| compound | space group | system | method | remark | result |
|---|---|---|---|---|---|
| ZnMnGa4S8 | Cm | - | ML-r2SCAN+rVV10 | - | hole eff. mass 3.19 m_e |
| Ba7Zr(BO3)6 | R-3 | Te on O's site, in the growth that favours it most | ML-r2SCAN with HSE06 band edges | further charges may be stable | energy of defect formation with the Fermi level at the gap centre 2.11 eV |
| interface between crystalline PtCuC2 and a-Al2O3 | - | - | ML-r2SCAN | a learned potential made the glass | work per unit area to separate the interface without relaxation 1.34 J/m^2 |
| Cu3Au(111)–monolayer HfSe2 interface | - | - | ML-r2SCAN+rVV10 with HSE06 band edges | this method failed a lab check | Schottky barrier Φn 0.19 eV |